Crystal & Symmetry & Case & Functional & Remark & Result \\
\hline
Na₂TlNbS₄ & Fmm2 & - & ML-r2SCAN+rVV10 & without LO-TO splitting & highest zone-center phonon frequency 434 cm⁻¹ \\
rhombohedral CaPdF₆(011̄2)/tetragonal SnO₂(101) heterointerface & - & - & ML-r2SCAN+rVV10 with HSE06 band edges & - & valence offset (film less substrate) -1.60 eV \\
Zn₂Be₂Se₃S & C2/c & neutral Zn vacancy (V_Zn), Zn-rich & ML-r2SCAN+rVV10 & - & formation energy 3.80 eV \\
Cd₄TeSe₂S & I4̄2m & Er on the Cd site (Er_Cd) & ML-r2SCAN+rVV10 with HSE06 band edges & further charges may be stable; 4f levels left out & transition level above valence band (+1/0) 1.51 eV \\
C₁₆H₁₂O₅S & Pban & - & ML-r²SCAN & without LO-TO splitting & highest zone-center phonon frequency 3323 cm⁻¹ \\
amorphous Ge20Se74Te6 & - & - & ML-r2SCAN+D3 & a learned potential made the glass & formation energy -0.08 eV/atom \\
Zr₁₇Si₂AsS₂₇ & P3m1 & - & ML-r²SCAN & - & formation energy -1.68 eV per atom \\
V₃Pd/CdSe(0001̄) interface & - & - & ML-r²SCAN & - & interface energy 0.49 J/m² \\
AlNb3O9 & C2/c & - & ML-r²SCAN & - & predicted band gap 4.11 eV \\
amorphous La86Al14 oxynitride with 10% N & - & - & ML-r2SCAN+rVV10 & a learned potential made the glass & Young's modulus 79 GPa \\
Ga₂InP₃ & Imm2 & B on the P site (B_P) & ML-r2SCAN with HSE06 band edges & further charges may be stable & transition level above valence band (+1/0) 0.12 eV \\
LaSc4Cu5 & P4/mmm & - & ML-r2SCAN+rVV10 & - & formation energy -0.23 eV per atom \\
crystalline NbN on amorphous HfSiO4 & - & - & ML-r²SCAN & a learned potential made the glass; this method failed a lab check & effective work function 3.91 eV \\
LiGe & P6/mmm & - & ML-GGA-PBEsol & - & bulk modulus 49.3 GPa \\
cubic FeCo(110) on top of cubic GaP(100) & - & - & ML-r2SCAN+rVV10 with HSE06 band edges & this method failed a lab check & electron barrier 1.59 eV \\
Ta₃MoFe₂ & P4/mmm & - & ML-r²SCAN & - & resistivity at 300 K 23.7 μΩ cm \\